Neural-network predictions (not simulated directly).

Calculations on Y5BTe2 (Pbam) with ML-HSE yield a predicted band gap of 0.00 eV.
With ML-HSE, we obtain for rhombohedral Ge5Te3 (R-3m) a predicted band gap of 0.00 eV.
Calculations on tetragonal Ta3In8Cu2Ru2W (P4/mmm) with ML-HSE yield a predicted band gap of 0.00 eV.
Calculations on triclinic Sr3Cr2O8 (P1) with ML-HSE yield a predicted band gap of 2.17 eV.
Calculations on rhombohedral As2SeS2 (R-3m) with ML-HSE yield a predicted band gap of 1.09 eV.
With ML-PBE0, we obtain for orthorhombic Rb2Er2S2GeO12 (P2_12_12_1) (remark: 4f levels left out) a predicted band gap of 7.16 eV.
With ML-HSE, we obtain for triclinic Si39C41 (P1) a predicted band gap of 2.81 eV.
With ML-HSE, we obtain for MgInPSe (R3m) a predicted band gap of 2.00 eV.
Calculations on tetragonal Mg2SiSe4 (I-4) with ML-DD-r2SCANH with spin-orbit coupling yield a predicted band gap of 3.98 eV.
Calculations on cubic K2VF6 (Fm-3m) with ML-HSE yield a predicted band gap of 3.31 eV.
With ML-HSE, we obtain for monoclinic Y4Er2Th3Tl6S18 (C2/m) (remark: 4f levels left out) a predicted band gap of 2.59 eV.
With ML-HSE, we obtain for YCd2Sc3Te8 (R-3m) a predicted band gap of 0.90 eV.